Estimated by a model fitted to DFT

{"formula": "4H-silicon carbide", "case": "Ru hopping between interstitial positions, charge state +4", "xc": "ML-estimated DFT-HSE06", "migration barrier [eV]": 3.26}